Surrogate-model predictions

monoclinic HfO2, F atom occupying an O site paired with an extra, interstitial Cr atom; ML-predicted HSE06; binding energy associated with F_O(+1) + Cr_i(0) → F_O–Cr_i(+1) 0.16 eV
zinc-blende GaAs, nearest-neighbour pair of the Te_As substitutional defect and Re at a site normally held by Ga; estimated HSE06; binding energy (positive if they attract) (Re_Ga(-1) + Te_As(+1) → Re_Ga–Te_As(0)) 0.61 eV
quartz-type GeO2, S on O's site next to interstitial Fe; ML-estimated HSE06; binding energy (positive if they attract) (between neutral defects) 0.23 eV
diamond cubic Si [Fd-3m], Co_i defect as a nearest neighbour of the Li_i defect; ML-estimated HSE06; Fermi-level-dependent binding energy at the conduction band's bottom 0.27 eV